{"compound": "Ba₂Au₄BiGe₃", "space_group": "No. 115", "method": "ML-r2SCAN+rVV10", "ε2 at 3 eV excluding the intraband (Drude) term": 11}
{"compound": "SrFeZn₄", "space_group": "No. 191", "method": "ML-r²SCAN", "ε2 at 3 eV excluding the intraband (Drude) term": 11}
{"compound": "Mg12AgP3Pd6Pt2", "space_group": "P1", "method": "ML-r²SCAN", "ε2 at 3 eV excluding the intraband (Drude) term": 10}
{"compound": "DyRuSiB", "space_group": "P212121", "method": "ML-r²SCAN", "ε2 at 3 eV excluding the intraband (Drude) term": 14}
{"compound": "Ti3PtGe2As", "space_group": "Fd-3m", "method": "ML-r²SCAN", "ε2 at 3 eV excluding the intraband (Drude) term": 15}
{"compound": "Ni₂AuAl₂", "space_group": "No. 127", "method": "ML-r²SCAN", "ε2 at 3 eV excluding the intraband (Drude) term": 14}
{"compound": "ZnSc₂Ni", "space_group": "No. 99", "method": "ML-r²SCAN", "ε2 at 3 eV excluding the intraband (Drude) term": 12}
{"compound": "YTi₇In₂Ga₁₄Co₈", "space_group": "No. 216", "method": "ML-r²SCAN", "ε2 at 3 eV excluding the intraband (Drude) term": 20}